## Cu5ZnAl4 (space group P4/mmm)
ML-DFT-r2SCAN results
volume-normalized absorption cross section of a small nanosphere in water (400–700 nm): 9 μm²/μm³

## Y4RhRu2 (space group R-3m)
ML-DFT-r2SCAN results
maximum ρλ over the transport axes: 23 ×10⁻¹⁶ Ω m²

## In(101)/TiSe(10-10) junction
ML-r²SCAN+rVV10 results
contact potential difference (CPD): 0.0 eV

## Cu2TiTe (space group P63/mmc, no. 194)
ML-DFT-r2SCAN results
fraction of daylight transmitted by a 10-nm-thick film: 26 %

## NbBO3 (space group R-3c, no. 167), evaluated at temperature T = 300 K
ML-r²SCAN+U results
heat-capacity-weighted phonon–phonon linewidth in per cent of frequency: 0.7

## potassium trichlorocuprate(II) (space group P42/mbc, no. 135)
ML-r²SCAN+rVV10 shifted to the HSE06 gap results
predicted excess of the optical onset over the energy gap: 0.10 eV

## Y6As3P2S (space group C2/m, no. 12)
ML-DFT-r2SCAN results
C33: 156 GPa

## CaIr2AsCu (space group C2/m, no. 12)
ML-DFT-r2SCAN results
C11: 201 GPa